Estimated by a model fitted to DFT

When Pt on Si's site next to vanadium (V, which isn't a vacancy) on Si's site in diamond cubic Si (Fd-3m) is calculated with ML-estimated HSE06 (remark: shallow levels aren't counted), the transition level ε(+/0) measured from the VBM is 0.39 eV.

When a complex of Si replacing O and Cl replacing O in bixbyite indium(III) oxide is calculated with ML-estimated HSE06 (remark: shallow levels aren't counted), the transition level ε(6+/5+) measured from the VBM is 0.75 eV.

When a complex of Sc replacing C and Re replacing Si in 4H-silicon carbide is calculated with estimated HSE06 (remark: shallow levels aren't counted), the transition level ε(+/0) measured from the VBM is 1.69 eV.

We ran ML-estimated HSE06 on Si on Cd's site next to Zn on Cd's site in zinc-blende CdTe (F-43m) (remark: shallow levels aren't counted) and found that its transition level ε(2+/0) measured from the VBM is 1.32 eV.

When a complex of interstitial Cu and F replacing O in monoclinic hafnia is calculated with surrogate HSE06 (remark: shallow levels aren't counted), the transition level ε(2+/0) measured from the VBM is 4.49 eV.

When a complex of As replacing N and As replacing N in w-aluminum nitride is calculated with estimated HSE06 (remark: shallow levels aren't counted), the transition level ε(3+/2+) measured from the VBM is 0.29 eV.

When Mo on Sr's site next to interstitial H in tetragonal SrTiO3 (I4/mcm) is calculated with surrogate HSE06 (remark: shallow levels aren't counted), the transition level ε(3+/2+) measured from the VBM is 2.45 eV.

We ran surrogate HSE06 on a complex of interstitial Mn and B replacing Mg in B1 magnesia (remark: shallow levels aren't counted) and found that its transition level ε(2+/+) measured from the VBM is 4.19 eV.

When Fe on Si's site next to Zr on Si's site in β-Si3N4 (P63/m) is calculated with ML-estimated HSE06 (remark: shallow levels aren't counted), the transition level ε(0/-) measured from the VBM is 1.28 eV.

We ran estimated HSE06 on a complex of interstitial Li and Br replacing O in alpha-quartz silicon dioxide (#154) (remark: shallow levels aren't counted) and found that its transition level ε(2+/0) measured from the VBM is 4.21 eV.

We ran estimated HSE06 on a complex of Y replacing Mo and Si replacing S in 2H-molybdenum disulphide (remark: shallow levels aren't counted) and found that its transition level ε(0/-) measured from the VBM is 0.44 eV.

When a complex of W replacing B and I replacing N in hexagonal boron nitride is calculated with surrogate HSE06 (remark: shallow levels aren't counted), the transition level ε(4+/3+) measured from the VBM is 0.74 eV.

We ran ML-estimated HSE06 on a complex of the O self-interstitial and As replacing O in β-gallium(III) oxide (#12) (remark: shallow levels aren't counted) and found that its transition level ε(5+/4+) measured from the VBM is 0.86 eV.

We ran estimated HSE06 on a complex of Sr replacing Al and Ag replacing Al in zincblende aluminum arsenide (#216) (remark: shallow levels aren't counted) and found that its transition level ε(0/-) measured from the VBM is 0.56 eV.

We ran estimated HSE06 on a complex of the Zr self-interstitial and a vacancy on the O sublattice in HZO (HfZrO4) (#7) (ordered alloy phase) (remark: shallow levels aren't counted) and found that its transition level ε(0/2-) measured from the VBM is 4.94 eV.

We ran ML-HSE06 on a complex of W replacing Hf and Na replacing Hf in hafnon (hafnium orthosilicate) (remark: shallow levels aren't counted) and found that its transition level ε(-/2-) measured from the VBM is 3.91 eV.

When Al on Ga's site next to interstitial O in wurtzite GaN (P63mc) is calculated with surrogate HSE06 (remark: shallow levels aren't counted), the transition level ε(0/2-) measured from the VBM is 2.63 eV.

We ran ML-predicted HSE06 on a complex of substitutional In and substitutional Al in germanium-I (remark: shallow levels aren't counted) and found that its transition level ε(0/-) measured from the VBM is 0.15 eV.

We ran ML-predicted HSE06 on a complex of the O self-interstitial and F replacing O in monoclinic zirconium dioxide (remark: shallow levels aren't counted) and found that its transition level ε(2+/+) measured from the VBM is 0.73 eV.

When a complex of S replacing O and Li replacing Si in zirconium orthosilicate (ZrSiO4) (#141) is calculated with ML-estimated HSE06 (remark: shallow levels aren't counted), the transition level ε(3+/+) measured from the VBM is 1.82 eV.

When Ge on Ca's site next to Y on Ca's site in CaF2 (Fm-3m) is calculated with ML-HSE06 (remark: shallow levels aren't counted), the transition level ε(3+/+) measured from the VBM is 4.45 eV.

We ran estimated HSE06 on a complex of interstitial F and interstitial C in wurtzite zinc(II) oxide (#186) (remark: shallow levels aren't counted) and found that its transition level ε(0/-) measured from the VBM is 2.41 eV.

We ran ML-HSE06 on In on Sn's site next to interstitial Li in rutile SnO2 (P42/mnm) (remark: shallow levels aren't counted) and found that its transition level ε(+/0) measured from the VBM is 0.19 eV.

When a complex of interstitial F and O replacing Si in zincblende SiGe (ordered alloy phase) is calculated with ML-HSE06 (remark: shallow levels aren't counted), the transition level ε(+/0) measured from the VBM is 0.78 eV.

We ran estimated HSE06 on Sr on Ge's site next to W on Ge's site in alpha-quartz GeO2 (P3121) (remark: shallow levels aren't counted) and found that its transition level ε(0/-) measured from the VBM is 4.23 eV.

When a complex of interstitial Fe and Si replacing Ce in ceria (cerium dioxide) (#225) is calculated with ML-estimated HSE06 (remark: shallow levels aren't counted), the transition level ε(+/0) measured from the VBM is 3 eV.

We ran ML-estimated HSE06 on a complex of a vacancy on the Al sublattice and a vacancy on the Al sublattice in corundum (aluminum oxide) (remark: shallow levels aren't counted) and found that its transition level ε(3+/2+) measured from the VBM is 0.12 eV.

We ran surrogate HSE06 on a complex of interstitial Mn and S replacing Te in sphalerite zinc telluride (remark: shallow levels aren't counted) and found that its transition level ε(2+/+) measured from the VBM is 0.21 eV.

We ran estimated HSE06 on Zn on La's site next to interstitial F in rhombohedral LaAlO3 (R-3c) (remark: shallow levels aren't counted) and found that its transition level ε(0/-) measured from the VBM is 1.06 eV.

We ran surrogate HSE06 on a complex of interstitial Mn and Y replacing Ti in anatase (titania) (remark: shallow levels aren't counted) and found that its transition level ε(0/-) measured from the VBM is 3.33 eV.